Surrogate-model predictions for materials that may not exist (not calculations).

formula  symmetry  functional  remark  result
junction between LaAl₀.₇₅Sc₀.₂₅O₃ and LaGaO₃ on NdGaO₃(001)  -  an ML model of a dielectric-dependent hybrid+SOC  this method failed a lab check  hole barrier from the first layer into the second 0.09 eV
Sb₂Au₂SO₃  Pm  ML-HSE06  -  electronic permittivity 5.98